Estimates, from a fitted model

# ML-estimated atomic volume Ω [Å³]
NdNiSbO 18.47
ZnPO5 14.07
Li4CrI2O4 15.97
GdCo4P12 14.21
CoO2(SN)2 16.82
DyPtB2 13.04
Sr2InCO3F5 13.64
NaCuV2HClO7 12.98
C6Cs2Cu2IO 24.9
KHO3 13.67
Ca3CoFeO6 11.73
Ba2H2Mn2OS2 18.33
Cs0.1Ta0.9P0.83 (No. 109) 17.40
YZnB5O10 (No. 14) 8.90
HoVCo0.08B3.92 9.98
B4P4H12N2O19 9.28
Er2Se2S2O13 13.94
PrSrNiO4 12.86
Tc2Sb3 20.5
CoH4C4SO4 11.53
K6ZnSe4 32.2
Ba3MoO9Yb2 14.92
Ta2Ga15Ag9Pd6 16.01
Na14Si18ClO40 13.79
CoSi2O6F2 13.45
Y6Cd23C 22.3
K2GeSe2.6S0.4 30.8
LaCoF5 13.31
Cu2NiP2O8 10.69
VAuBrF3 (Pnma) 17.42
RbNdCdS3 27.7
NdNi4Cu 14.11